Estimates, from a fitted model

# ML-estimated bandgap [electron volts]
Ba0.3Sr0.7Cl2: 7.36
PrIn₃Se₀.₆S₅.₄: 1.38
SnGe₂.₉₈Si₀.₀₂Te₄ (space group R3m): 0.54
ZnYRbS₃: 3.29
TiSe1.84S0.16: 0.07
Rb3Nb2OS11: 2.07
In₀.₄Ga₀.₃₉As₀.₆₁P₀.₆: 0.97
CrMg₉As₂P₆: 1.07
Cu₂SrSi₂O₇: 2.91
VKCs₂Cl₆: 2.55
Tm2Te2Se2O13: 3.78
Hg1.8Zn1.2N2: 1.11
Pr₀.₀₂Lu₀.₉₈PO₄: 8.62
TlNbS₆P₂: 1.74
Ba2ZnGe1.92Si0.08O7: 5.06
Li₀.₁₅Na₀.₈₅H₄C₃N₃O₄: 5.07
Mg₀.₈₅Zn₀.₁₅Be₂As₂: 1.39
GaIn₂Al₆Sb₉: 1.23
Ca₀.₇Sr₀.₃BiClO₂: 3.51
Li7S4: 4.06
AlFeSnO4: 2.06
K2Ag2PbCl8: 2.03
TbAgZnSb2: 0.19
Li₃Sr₂Si₆N₆O₆F (space group P6₃/m): 5.82
Rb3AgTa0.1W1.9O8: 3.62
Rb0.8Cs0.2F: 9.84
AgZnGaTe₂.₈₅S₀.₁₅: 1.30
YCsO₂: 4.78
AgPrSO (space group P4/nmm): 2.47
N0.4O0.6C: 4.15
NO₅RhSi: 2.53
In₃VO₇: 2.86